Surrogate-model predictions

{"compound": "P42/mnm RuO2(101) on Cmcm YSi(010)", "method": "surrogate r2SCAN+rVV10", "ideal work of separation (W_sep) [J m⁻²]": 3.11}
{"compound": "Pb (001) in contact with B-terminated TiB₂ (0001)", "method": "surrogate r2SCAN+rVV10", "remark": "this method has passed no lab check, and failed one on pairs that react", "separation work [J m⁻²]": 2.04}
{"compound": "Ta (110) in contact with B-terminated W₂B (001)", "method": "surrogate r2SCAN+rVV10", "remark": "this method has passed no lab check, and failed one on pairs that react", "separation work [J m⁻²]": 5.5}
{"compound": "cubic C (111)/orthorhombic Ca₃GeO (011)", "method": "surrogate r2SCAN+rVV10", "ideal work of separation (W_sep) [J m⁻²]": 3.34}
{"compound": "CuZn (110) in contact with SrO-terminated SrTiO₃ (001)", "method": "surrogate r2SCAN+rVV10", "remark": "this method failed a lab check: a work of adhesion's change between two substrates", "separation work [J m⁻²]": 0.82}
{"compound": "Cu3Au-type PaIr₃ (100)/tetragonal ZnSiAs₂ (110)", "method": "surrogate r2SCAN+rVV10", "remark": "this method failed a lab check: work of separation", "ideal work of separation (W_sep) [J m⁻²]": 3.41}
{"compound": "cubic BAs (111)B/trigonal AgScSe₂ (0001)", "method": "surrogate r2SCAN+rVV10", "ideal work of separation (W_sep) [J m⁻²]": 1.01}
{"compound": "tetragonal Nb₅Ge₃ (110)/SiO₂ (001) [P4₁2₁2]", "method": "surrogate r2SCAN+rVV10", "remark": "this method failed a lab check: work of separation", "ideal work of separation (W_sep) [J m⁻²]": 2.5}
{"compound": "Pt (001) in contact with Nb-terminated Nb₂AlC (0001)", "method": "surrogate r2SCAN+rVV10", "remark": "this method has passed no lab check, and failed one on pairs that react", "separation work [J m⁻²]": 6.68}
{"compound": "trigonal CaMg₂Bi₂ (0001)/rhombohedral NaBiO₃ (0001)", "method": "surrogate r2SCAN+rVV10", "ideal work of separation (W_sep) [J m⁻²]": 1.77}
{"compound": "cubic CdTe (111)A/orthorhombic PbBr₂ (001)", "method": "surrogate r2SCAN+rVV10", "ideal work of separation (W_sep) [J m⁻²]": 0.33}
{"compound": "I4/mcm Ta2B(211) on Fm-3m Co(110)", "method": "surrogate r2SCAN+rVV10", "ideal work of separation (W_sep) [J m⁻²]": 4.5}
{"compound": "Cmcm ZrSi2(010) on I-4 ZnGa2Se4(100)", "method": "surrogate r2SCAN+rVV10", "remark": "this method failed a lab check: work of separation", "ideal work of separation (W_sep) [J m⁻²]": 1.36}
{"compound": "α-Ti₂Se (110)/cubic Ge (111)", "method": "surrogate r2SCAN+rVV10", "remark": "this method failed a lab check: work of separation", "ideal work of separation (W_sep) [J m⁻²]": 2.69}
{"compound": "cubic SrS (100)/tetragonal AlInAs₂ (100) [zincblende (110)]", "method": "surrogate r2SCAN+rVV10", "ideal work of separation (W_sep) [J m⁻²]": 0.44}
{"compound": "CuAu(101) on Al-ended Ti3AlC2(0001) (312 MAX structure)", "method": "surrogate r2SCAN+rVV10", "remark": "this method has passed no lab check, and failed one on pairs that react", "separation work [J m⁻²]": 2.9}